These calculated values have been blurred a little, so none is exact

## polar orthorhombic HfO2, complex of carbon on the oxygen site and a nitrogen atom occupying an oxygen site
approximate HSE06 results
+1/0 level, VBM-referenced: 3.6 eV

## cubic BN, C_B-O_N pair
approximate HSE06 results
remark: C_B–O_N(-3) has rearranged away from the named sites; some electrons of C_B–O_N(-3) may be the host's own
binding energy (positive if they attract) (C_B(-1) + O_N(-1) + e⁻ → C_B–O_N(-3)): 2.29 eV

## c-Si, one H atom in an interstitial position immediately neighbouring the C_i defect
approximate HSE06 results
binding energy (positive if they attract) (C_i(0) + H_i(-1) → C_i–H_i(-1)): 2.48 eV